Surrogate-model predictions for materials that may not exist (not simulated directly)

ML-r2SCAN+rVV10 gives Ta<sub>0.75</sub>Lu<sub>0.16</sub>Ti<sub>0.09</sub>O<sub>0.918</sub>N<sub>0.918</sub> glass (remark: a learned potential made the glass) a density (d) of 8.82 g/cc.

ML-HSE gives hexagonal Sc<sub>2</sub>Se<sub>2</sub>Te(10-11) surface [P6<sub>3</sub>/mmc] (from the bulk band edges) an E<sub>vac</sub> − E<sub>VBM</sub> of 5.31 eV.